Crystal & Method & Remark & Conduction-band edge of the second layer above that of the first layer [eV] \\
\hline
La0.5Y0.5Al0.25Sc0.75O3/Y0.5Bi0.5ScO3 on KTaO3(001) & an ML model of a dielectric-dependent hybrid+SOC & this method failed a lab check & -1.23 \\
SrSnO3–LaScO3 heterointerface on a (001) Ba0.5Ca0.5TiO3 substrate & an ML model of a dielectric-dependent hybrid+SOC & this method failed a lab check & 2.39 \\
Na0.5Ag0.5NbO3–NaSbO3 heterointerface on a (001) Ba0.5Sr0.5HfO3 substrate & an ML model of a dielectric-dependent hybrid+SOC & this method failed a lab check & -0.99 \\
β-AlIn0.25Ga0.75O3–β-Al0.75In0.5Ga0.75O3 heterointerface on a (001) β-AlGaO3 substrate & an ML model of a dielectric-dependent hybrid+SOC & this method failed a lab check & -0.57 \\
PbSnO3–LaScO3 heterointerface on a (001) LaGaO3 substrate & an ML model of a dielectric-dependent hybrid+SOC & this method failed a lab check & 2.57 \\
β-Al1.25In0.5Ga0.25O3–β-Al0.5In0.25Ga1.25O3 heterointerface on a (−201) β-AlIn0.25Ga0.75O3 substrate & an ML model of a dielectric-dependent hybrid+SOC & this method failed a lab check & -0.34 \\
BaSn0.25Ti0.75O3–SrHfO3 heterointerface on a (001) SrSnO3 substrate & an ML model of a dielectric-dependent hybrid+SOC & this method failed a lab check & 2.45 \\
CaTi0.75Ge0.25O3–K0.5Ag0.5NbO3 heterointerface on a (001) PbSnO3 substrate & an ML model of a dielectric-dependent hybrid+SOC & this method failed a lab check & -0.67 \\
SrZr0.5Sn0.5O3/BaSn0.25Ti0.75O3 on NdScO3(001) & an ML model of a dielectric-dependent hybrid+SOC & this method failed a lab check & -2.63 \\
β-Ga2O3/β-Al0.75In0.5Ga0.75O3 on β-Ga2O3(−201) & an ML model of a dielectric-dependent hybrid+SOC & this method failed a lab check & 0.22 \\
β-Al0.25Ga1.75O3–β-ScIn0.5Lu0.5O3 heterointerface on a (−201) β-Al0.75In0.25GaO3 substrate & an ML model of a dielectric-dependent hybrid+SOC & this method failed a lab check & 1.20 \\
Ba0.5Pb0.5Zr0.25Ti0.75O3–PbZr0.5Sn0.5O3 heterointerface on a (001) BiAlO3 substrate & an ML model of a dielectric-dependent hybrid+SOC & this method failed a lab check & 0.57 \\
KNbO3–PbZrO3 heterointerface on a (001) AgNbO3 substrate & an ML model of a dielectric-dependent hybrid+SOC & this method failed a lab check & 1.26 \\
Sr0.5Pb0.5Hf0.25Sn0.75O3–LaInO3 heterointerface on a (001) Sr0.5Ca0.5HfO3 substrate & an ML model of a dielectric-dependent hybrid+SOC & this method failed a lab check & 0.39 \\
KTa0.25Sb0.75O3–NaTa0.5Sb0.5O3 heterointerface on a (001) SrZrO3 substrate & an ML model of a dielectric-dependent hybrid+SOC & this method failed a lab check & 1.76 \\
β-Al0.5In0.25Ga1.25O3–β-Al0.75Ga1.25O3 heterointerface on a (−201) β-Al0.25Ga1.75O3 substrate & an ML model of a dielectric-dependent hybrid+SOC & this method failed a lab check & 0.33 \\
NaSbO3–CaSnO3 heterointerface on a (001) SrTiO3 substrate & an ML model of a dielectric-dependent hybrid+SOC & this method failed a lab check & 1.90 \\
PbSn0.5Ti0.5O3–KNbO3 heterointerface on a (001) BaTiO3 substrate & an ML model of a dielectric-dependent hybrid+SOC & this method failed a lab check & -0.95 \\
PbSnO3–La0.5Bi0.5ScO3 heterointerface on a (001) NdScO3 substrate & an ML model of a dielectric-dependent hybrid+SOC & this method failed a lab check & 0.88 \\
K0.5Na0.5NbO3/NaSbO3 on BaTiO3(001) & an ML model of a dielectric-dependent hybrid+SOC & this method failed a lab check & -0.79 \\
LaScO3–BiSc0.5Lu0.5O3 heterointerface on a (001) LaScO3 substrate & an ML model of a dielectric-dependent hybrid+SOC & this method failed a lab check & -1.75 \\
β-Al1.5Ga0.5O3–β-AlIn0.25Ga0.75O3 heterointerface on a (010) β-Al1.25In0.5Ga0.25O3 substrate & an ML model of a dielectric-dependent hybrid+SOC & this method failed a lab check & -0.84 \\
CaSnO3–K0.5Ag0.5Ta0.5Sb0.5O3 heterointerface on a (001) KTaO3 substrate & an ML model of a dielectric-dependent hybrid+SOC & this method failed a lab check & 0.39 \\
Sr0.5Pb0.5Zr0.75Ti0.25O3/PbSn0.5Ti0.5O3 on LaScO3(001) & an ML model of a dielectric-dependent hybrid+SOC & this method failed a lab check & -0.46 \\